Learned estimates of DFT results for known or invented materials

ML-DFT-r2SCAN gives V5Mg2 [I-4m2] an estimated bandgap of 0.00 eV.
an ML model of a dielectric-dependent hybrid + spin-orbit coupling predicts that the LaScO$_3$/Sr$_{0.5}$Ca$_{0.5}$Zr$_{0.75}$Ti$_{0.25}$O$_3$ heterojunction on a (001) BaTiO$_3$ substrate (remark: this method failed a lab check) has a valence band lineup (LaScO$_3$ measured from Sr$_{0.5}$Ca$_{0.5}$Zr$_{0.75}$Ti$_{0.25}$O$_3$) of 0.38 eV.
ML-DFT-r2SCAN gives Pd14ZrTi [Amm2] a ΔE$_f$ of -0.40 eV atom⁻¹.
ML-HSE06 on a learned potential's paths predicts that Tl diffusion via vacancies in Na$_7$Cu$_2$Ag$_2$TlAs$_4$ [Cm, No. 8] (ion charge: 2, path: the easiest) has a diffusion barrier of 1.09 eV.
ML-r2SCAN+rVV10 predicts that SrLaCu$_2$ [R3m, No. 160] has a compression modulus of 28.7 GPa.
ML-HSE06 + spin-orbit coupling predicts that the In$_x$Ga$_{1-x}$As (x = 0.3125)/InP heterojunction on a (001) In$_{0.75}$Al$_{0.25}$As substrate (remark: this method failed a lab check) has a conduction band lineup (InP measured from In$_{0.3125}$Ga$_{0.6875}$As) of 0.35 eV.
ML-DFT-PBEsol gives the (10-11) surface plane of W$_3$Ni$_4$B$_3$ [P6$_3$mc, No. 186] a WF of 4.81 eV.
ML-r2SCAN+rVV10 predicts that a-Ge$_{46}$Sb$_{19}$Te$_{35}$ (remark: a learned potential made the glass) has a formation energy of 0.10 eV atom⁻¹.
ML-r2SCAN+rVV10 predicts that the Bi$_2$GeTe$_4$(0001) (R-3m)/IrGe$_4$(0001) (P3$_1$21) interface (remark: this method failed a lab check) has a work of separation per unit area of 0.88 J/m2.
ML-r2SCAN+rVV10 with HSE06 band edges gives CoAl(110)/CaWO$_4$(001) a barrier height Φ$_{Bn}$ of 1.23 eV.
ML-r2SCAN+rVV10 predicts that the ScGe$_2$(010) (Cmcm)/BaSrTi$_2$O$_6$(100) (I4mm) [perovskite (110)] interface (remark: this method failed a lab check) has a work of separation per unit area of 1.80 J/m2.
ML-r2SCAN with HSE06 band edges predicts that 4H-SiC(000-1) contacted by Pt$_2$Sn$_3$ (remark: this method failed a lab check) has a barrier height Φ$_{Bn}$ of 1.23 eV.
ML-r2SCAN+rVV10 with HSE06 band edges gives La$_2$O$_2$Te(103) (I4/mmm) on top of CaF$_2$(111) (Fm-3m) a valence band lineup (La$_2$O$_2$Te measured from CaF$_2$) of 5.65 eV.
an ML model of a learned potential predicts that amorphous Si36Ta29La28Ti7 oxide has a mass density (ρ) of 5.19 g/cc.
ML-DFT-r2SCAN predicts that the (0001) surface of SrPd2Ge [P321] has a r²SCAN adsorption energy of NO of -1.08 eV.
ML-DFT-HSE06 predicts that KRh(CO$_3$)$_2$ [R-3, No. 148] has an estimated bandgap of 3.77 eV.
ML-r2SCAN with HSE06 band edges gives Pb substituting for Bi (Pb$_{Bi}$) in Bi$_2$(SeO$_3$)$_3$ [P2$_1$/c, No. 14] (in the growth that favours it most) (remark: further charges may be stable) a defect formation energy with E$_F$ halfway between the VBM and CBM of -0.12 eV.
ML-r2SCAN+rVV10 predicts that the (0001) surface plane of K$_3$Au$_3$As$_2$ [R-3m, No. 166] has an E$_{vac}$ − E$_{VBM}$ of 2.79 eV.
ML-DFT-r2SCAN predicts that the (111) surface of Rb2AgAlCl6 [Fm-3m] has a surface formation energy of 0.19 J/m2.
ML-r2SCAN+rVV10 predicts that TiSe$_2$/1L-HfSe$_2$ has an unrelaxed separation energy per unit area of 0.25 J/m2.
ML-r2SCAN+rVV10 predicts that C$_4$O$_2$GeCl$_4$ [C2/c, No. 15] has a hole eff. mass of 5.9 m₀.
ML-r2SCAN+U predicts that SrNi$_2$O$_4$ [P-1, No. 2] has a hole eff. mass of 2.34 m₀.
an ML model of a learned potential gives a-As$_{14}$Si$_7$Te$_{79}$ a mass density (ρ) of 5.40 g/cc.
ML-DFT-r2SCAN gives LaCuPbSeS$_2$ [Cmcm, No. 63] an estimated bandgap of 1.71 eV.
ML-DFT-r2SCAN gives LiLa2NbO6 [C2/m] a conduction-band effective mass of 2.24 m₀.
ML-r2SCAN with HSE06 band edges predicts that GaN(000-1) contacted by Zr$_5$Pb$_3$ (remark: this method failed a lab check) has a barrier height Φ$_{Bn}$ of 0.60 eV.
ML-DFT-r2SCAN predicts that β-Ga$_2$O$_3$(010) contacted by YB$_{12}$ has an interface energy per unit area of 0.71 J/m2.
ML-r2SCAN with HSE06's shift gives amorphous 92.5HfO$_2$-5.4Y$_2$O$_3$-2.2Al$_2$O$_3$ (mol%) (remark: a learned potential made the glass; this method failed a lab check) an estimated optical gap E$_{opt}$ from Tauc extrapolation of 5.51 eV.
ML-r2SCAN+rVV10 gives amorphous 57GeO$_2$-43ZnO (mol%) (remark: a learned potential made the glass) a mass density (ρ) of 4.75 g/cc.
ML-r2SCAN+rVV10 predicts that Sb(0001)/B-terminated TiB$_2$(0001) (remark: this method failed a lab check) has an interface separation energy of 1.43 J/m2.
ML-DFT-HSE06 gives the (211) surface of MgAl2O4 [I-42d] (from the bulk band edges) an E$_{vac}$ − E$_{VBM}$ of 8.49 eV.
ML-r2SCAN+rVV10 gives MnNi$_2$TeSe (2L) (remark: this method failed a lab check) a separation energy per unit area of 0.419 J/m2.